{"compound": "monoclinic ZnPt3O4", "space_group": "#10", "method": "ML-r²SCAN", "bulk resistivity at room temperature [uOhm cm]": 7.2}
{"compound": "1L-MoTe2/Sb(0001)", "method": "ML-r²SCAN+rVV10", "unrelaxed W_sep [J m⁻²]": 0.27}
{"compound": "amorphous germanium yttrium aluminum oxynitride (Ge0.84Y0.09Al0.07O1.42N0.333)", "method": "an ML model of a learned potential", "mass density ρ_m [g/cc]": 3.83}
{"compound": "monoclinic C13H13Cl2NO", "space_group": "#4", "method": "ML-HSE06", "estimated bandgap energy [eV]": 4.49}
{"compound": "orthorhombic BaSi2O2N2", "space_group": "#60", "system": "K(Ba) defect, at the allowed chemical potentials that minimize its formation energy", "method": "ML-r²SCAN with HSE06 band edges", "remark": "further charges may be stable", "formation energy ΔE_f with the Fermi level at the center of the bandgap [eV]": 0.61}
{"compound": "monoclinic RaCoH5", "space_group": "#4", "method": "ML-r²SCAN", "hole mass [m_0]": 18.4}
{"compound": "Cu6GeWS8", "space_group": "P63mc", "method": "ML-HSE06", "estimated bandgap energy [eV]": 2.00}
{"compound": "monoclinic Mg2SnSi4O12", "space_group": "#11", "system": "(010) surface plane, from the bulk band edges", "method": "ML-HSE06", "ionization potential (IP) [eV]": 8.67}
{"compound": "In0.1875Ga0.8125As0.125Sb0.875/AlAs1−xSbx (x = 0.5) heterojunction grown on InP(110)", "method": "ML-HSE06 with spin–orbit coupling", "remark": "this method failed a lab check", "ΔE_v (In0.1875Ga0.8125As0.125Sb0.875 relative to AlAs0.5Sb0.5) [eV]": 0.95}
{"compound": "In(101)/YAlO3(100) interface", "method": "ML-r²SCAN+rVV10 with HSE06 band edges", "barrier height Φ_Bn [eV]": 2.94}
{"compound": "Pb(001)/diamond-type C(001) interface", "method": "ML-r²SCAN+rVV10 with HSE06 band edges", "barrier height Φ_Bn [eV]": 4.36}
{"compound": "orthorhombic Zn5Ga6O14", "space_group": "#36", "method": "ML-r²SCAN", "ε_∞": 3.68}
{"compound": "In0.25Ga0.75As0.4375P0.5625/GaAs heterojunction grown on In0.25Al0.75P(001)", "method": "ML-HSE06 with spin–orbit coupling", "remark": "this method failed a lab check", "ΔE_c (GaAs relative to In0.25Ga0.75As0.4375P0.5625) [eV]": -0.05}
{"compound": "amorphous Hf53Ba25Al22 oxynitride with 49% N", "method": "ML-r²SCAN+rVV10", "remark": "a learned potential made the glass", "Young's modulus of elasticity [GPa]": 99}
{"compound": "1L-SnSe2/CoSi2(110)", "method": "ML-r²SCAN+rVV10 with HSE06 band edges", "remark": "this method failed a lab check", "barrier height Φ_Bn [eV]": 0.29}
{"compound": "monoclinic Ba4AgHgGeAs", "space_group": "#8", "system": "(112) surface plane", "method": "ML-r²SCAN", "E_surf [J m⁻²]": 0.47}